Properties predicted by machine learning (not simulated directly)

Crystal, Symmetry, Theory, Result
K3BO3, C2/c, ML-DFT-r2SCAN, predicted logarithmic volume derivative of the minimum direct bandgap -5.2 eV
tetragonal NbGa3Zn4Ba2, P-4m2, ML-DFT-r2SCAN, solar absorptance of an opaque sample 42 %